- ScSe on diamond(001): ML-r2SCAN with HSE06 band edges (remark: this method failed a lab check) Schottky barrier to the valence band 0.96 eV
- Pd$_{3}$Sn on Si(001): ML-r2SCAN with HSE06 band edges (remark: this method failed a lab check) Schottky barrier to the valence band 0.52 eV
- Nb$_{2}$Se on Si(001), with Pd segregated at the interface: ML-r2SCAN with HSE06 band edges (remark: this method failed a lab check) Schottky barrier to the valence band 0.58 eV
- ErAu$_{2}$ on O-terminated diamond(001): ML-r2SCAN with HSE06 band edges (remark: this method failed a lab check; 4f levels left out) Schottky barrier to the valence band 1.70 eV
- Mg$_{2}$Er on Ge(001): ML-r2SCAN with HSE06 band edges (remark: this method failed a lab check; 4f levels left out) Schottky barrier to the valence band 0.39 eV
- LaZn$_{4}$ on β-Ga$_{2}$O$_{3}$(-201): ML-r2SCAN with HSE06 band edges (remark: this method failed a lab check) Schottky barrier to the valence band 4.44 eV
- Sb on AlN(10-10): ML-r2SCAN with HSE06 band edges (remark: this method failed a lab check) Schottky barrier to the valence band 3.13 eV
- α-FeSi$_{2}$ on AlGaN$_{2}$(0001): ML-r2SCAN with HSE06 band edges (remark: this method failed a lab check) Schottky barrier to the valence band 2.68 eV
- NiSb$_{2}$ on ZnTe(001): ML-r2SCAN with HSE06 band edges (remark: this method failed a lab check) Schottky barrier to the valence band 0.58 eV
- RhBi on β-Ga$_{2}$O$_{3}$(100): ML-r2SCAN with HSE06 band edges (remark: this method failed a lab check) Schottky barrier to the valence band 3.56 eV
- ScCu on α-Ga$_{2}$O$_{3}$(0001): ML-r2SCAN with HSE06 band edges (remark: this method failed a lab check) Schottky barrier to the valence band 4.69 eV
- CaAu$_{5}$ on AlAs(110): ML-r2SCAN with HSE06 band edges (remark: this method failed a lab check) Schottky barrier to the valence band 1.04 eV
- HfIr$_{3}$ on diamond(110): ML-r2SCAN with HSE06 band edges (remark: this method failed a lab check) Schottky barrier to the valence band 1.03 eV
- Pt on SiGe(001): ML-r2SCAN with HSE06 band edges (remark: this method failed a lab check) Schottky barrier to the valence band 0.22 eV
- Cr$_{3}$Ga on GaN(10-10): ML-r2SCAN with HSE06 band edges (remark: this method failed a lab check) Schottky barrier to the valence band 2.30 eV
- AuGa$_{2}$ on GaN(10-10): ML-r2SCAN with HSE06 band edges (remark: this method failed a lab check) Schottky barrier to the valence band 2.18 eV
- NiSb on SiGe(001): ML-r2SCAN with HSE06 band edges (remark: this method failed a lab check) Schottky barrier to the valence band 0.28 eV
- Ti3Pd5 on GaAs(110): ML-r2SCAN with HSE06 band edges (remark: this method failed a lab check) Schottky barrier to the valence band 0.67 eV
- ZrZn$_{2}$ on α-Ga$_{2}$O$_{3}$(0001): ML-r2SCAN with HSE06 band edges (remark: this method failed a lab check) Schottky barrier to the valence band 4.54 eV
- Pd$_{3}$B on ZnO(000-1): ML-r2SCAN with HSE06 band edges (remark: this method failed a lab check) Schottky barrier to the valence band 2.25 eV
- ZrC on Si(111), with Pt segregated at the interface: ML-r2SCAN with HSE06 band edges (remark: this method failed a lab check) Schottky barrier to the valence band 0.64 eV
- Er on InGaAs$_{2}$(110): ML-r2SCAN with HSE06 band edges (remark: this method failed a lab check; 4f levels left out) Schottky barrier to the valence band 0.73 eV
- YCu$_{5}$ on Ge(110): ML-r2SCAN with HSE06 band edges (remark: this method failed a lab check) Schottky barrier to the valence band 0.20 eV
- V$_{3}$Ir on β-Ga$_{2}$O$_{3}$(100): ML-r2SCAN with HSE06 band edges (remark: this method failed a lab check) Schottky barrier to the valence band 4.00 eV